Learned estimates of DFT results for materials that may not exist (not first-principles results)

Calculations on Y₂FeSbO₇ (space group Imma) with ML-r2SCAN+U yield a maximum phonon gap width Δω_max of 5 1/cm.
Calculations on BaSrRhSb (barium strontium rhodium antimonide) (space group F4̄3m) with ML-r2SCAN+rVV10 yield a maximum phonon gap width Δω_max of 0 1/cm.
Calculations on TeMn₂ (space group C2/m) with ML-r2SCAN+rVV10 yield a maximum phonon gap width Δω_max of 7 1/cm.
With ML-r2SCAN+U+rVV10, we obtain for Ag2CdCl8 (space group C2/c) a maximum phonon gap width Δω_max of 39 1/cm.
Calculations on MgSn₂O₃ (magnesium tin oxide) (space group Pnma) with ML-r2SCAN+rVV10 yield a maximum phonon gap width Δω_max of 5 1/cm.
With ML-r2SCAN meta-GGA, we obtain for GaAlTeO6 (space group P42nm) a maximum phonon gap width Δω_max of 19 1/cm.
With ML-r2SCAN meta-GGA, we obtain for Fr₂GeF₆ (space group P3̄m1) a maximum phonon gap width Δω_max of 113 1/cm.
Calculations on BeGeAsP (space group I2₁2₁2₁) with ML-r2SCAN meta-GGA yield a maximum phonon gap width Δω_max of 110 1/cm.
With ML-r2SCAN meta-GGA, we obtain for LuHf₂Si₂C (space group R3m) a maximum phonon gap width Δω_max of 186 1/cm.
With ML-r2SCAN+rVV10, we obtain for BaSrCa₈O₁₀ (barium strontium calcium oxide) (space group Immm) a maximum phonon gap width Δω_max of 6 1/cm.
Calculations on Sr₇CaTi₂O₁₂ (strontium calcium titanium oxide) (space group R32) with ML-r2SCAN meta-GGA yield a maximum phonon gap width Δω_max of 20 1/cm.
With ML-r2SCAN meta-GGA, we obtain for Li₂BeF₄ (lithium beryllium fluoride) (space group Pnma) a maximum phonon gap width Δω_max of 130 1/cm.
Calculations on RbYO2 (space group P63/mmc) with ML-r2SCAN+rVV10 yield a maximum phonon gap width Δω_max of 23 1/cm.
Calculations on AlF₃ (aluminum fluoride) (space group R3̄c) with ML-r2SCAN meta-GGA yield a maximum phonon gap width Δω_max of 19 1/cm.
Calculations on ZnCr₈Cd₇F₄₀ (zinc chromium cadmium fluoride) (space group Cmce) with ML-r2SCAN+U yield a maximum phonon gap width Δω_max of 36 1/cm.
Calculations on Rb₂KCoF₆ (rubidium potassium cobalt fluoride) (space group P4/nmm) with ML-r2SCAN+U yield a maximum phonon gap width Δω_max of 83 1/cm.
Calculations on K4(SH)3Cl (space group P21/m) with ML-r2SCAN meta-GGA yield a maximum phonon gap width Δω_max of 2081 1/cm.
With ML-r2SCAN+rVV10, we obtain for Rb₂AgRhCl₆ (rubidium silver rhodium chloride) (space group P3̄m1) a maximum phonon gap width Δω_max of 51 1/cm.
Calculations on Ba₁₀CuB₅N₁₂ (space group Pnnm) with ML-r2SCAN+rVV10 yield a maximum phonon gap width Δω_max of 575 1/cm.
Calculations on K₃Sr₂UTe₆ (potassium strontium uranium telluride) (space group C2/m) with ML-r2SCAN+rVV10 yield a maximum phonon gap width Δω_max of 3 1/cm.
With ML-r2SCAN+rVV10, we obtain for SbOAs (space group C2/m) a maximum phonon gap width Δω_max of 82 1/cm.
With ML-r2SCAN meta-GGA, we obtain for Rb₂Ag₆BiSbS₃O₁₆ (space group P3̄) a maximum phonon gap width Δω_max of 299 1/cm.
With ML-r2SCAN meta-GGA, we obtain for the Ru-Hf-Sn compound Ru₂HfSn (space group Fm3̄m) a maximum phonon gap width Δω_max of 0 1/cm.
With ML-r2SCAN meta-GGA, we obtain for Tb₃CrSe₃S₃ (space group C222) a maximum phonon gap width Δω_max of 15 1/cm.
With ML-r2SCAN meta-GGA, we obtain for Gd₂Ge₂O₇ (space group P2₁/c) a maximum phonon gap width Δω_max of 139 1/cm.
Calculations on Ba2SeS (space group P63/mmc) with ML-r2SCAN+rVV10 yield a maximum phonon gap width Δω_max of 7 1/cm.
With ML-r2SCAN+rVV10, we obtain for CsSeCN (space group Pnma) a maximum phonon gap width Δω_max of 1359 1/cm.
With ML-r2SCAN meta-GGA, we obtain for NaCuIn2Sn2S8 (space group Imm2) a maximum phonon gap width Δω_max of 4 1/cm.
Calculations on BAlCr₂Se₆ (space group R3) with ML-r2SCAN meta-GGA yield a maximum phonon gap width Δω_max of 173 1/cm.
With ML-r2SCAN meta-GGA, we obtain for AgSbWO6 (space group R3) a maximum phonon gap width Δω_max of 127 1/cm.
Calculations on GdMgPO (space group R3̄m) with ML-r2SCAN meta-GGA yield a maximum phonon gap width Δω_max of 7 1/cm.
Calculations on Sr₃GaO₂ (strontium gallium oxide) (space group Pnma) with ML-r2SCAN meta-GGA yield a maximum phonon gap width Δω_max of 34 1/cm.